Estimated by a model fitted to DFT

With estimated HSE06, we obtain for O on N's site next to Sr on B's site in bulk hexagonal BN a binding energy (Fermi level at mid-gap) of 3.75 eV.
With ML-predicted HSE06, we obtain for the As_Ga-Hf_Ga pair in zinc-blende GaAs a complex binding energy for total charge +3 of -0.55 eV.
With ML-HSE06, we obtain for one Cl atom in place of a host S atom and an extra K atom between lattice sites on neighbouring sites in bulk 2H-MoS2 a binding energy (positive if they attract) (Cl_S(+1) + K_i(+1) → Cl_S–K_i(+2)) of -0.35 eV.
With ML-HSE06, we obtain for Lu occupying one Hf site immediately neighbouring substitutional Lu on the Hf site in polar orthorhombic HfO2 a binding energy (Fermi level at the conduction band's bottom) of -0.15 eV.